Estimated by a model fitted to DFT

Ge on Al's site next to Si on N's site in wurtzite AlN was studied in ML-predicted HSE06 (remark: shallow levels aren't counted), where its transition level for 0/-2 relative to the VBM equals 5.17 eV.
Sn on the Mg sublattice paired with substitutional P on the Mg site at nearest-neighbour distance in rock-salt MgO was studied in ML-estimated HSE06 (remark: shallow levels aren't counted), where its transition level for +5/+3 relative to the VBM equals 2.03 eV.
Within ML-estimated HSE06, a complex of boron substituting for cerium and a beryllium atom occupying a cerium site in fluorite CeO2 (remark: shallow levels aren't counted) is found to have an energy of the +4/+3 transition above the valence band top of 0.19 eV.
The Sr_Mo-Ta_Mo complex in 2H-MoS2 was studied in estimated HSE06 (remark: shallow levels aren't counted), where its transition level above valence band (-1/-2) equals 0.82 eV.
Within surrogate HSE06, the F_O-Na_i pair in monoclinic HfO2 (remark: shallow levels aren't counted) is found to have a 0/-1 level, VBM-referenced of 5.6 eV.
Within ML-estimated HSE06, the V_La defect with Re at a site normally held by Al as its nearest neighbour in rhombohedral LaAlO3 [R-3c] (remark: shallow levels aren't counted) is found to have a transition level above valence band (-2/-3) of 4.63 eV.
Within ML-HSE06, substitutional Ge on the Zn sublattice next to a H atom at an interstitial site in wurtzite ZnO [P63mc] (remark: shallow levels aren't counted) is found to have a position of the +3/+1 level above the VBM of 1.65 eV.
Within ML-predicted HSE06, the 1NN complex of one F atom in an interstitial position with Y at a site normally held by Al in theta-Al2O3 (remark: shallow levels aren't counted) is found to have a ε(+1/0) above the valence band maximum of 0.59 eV.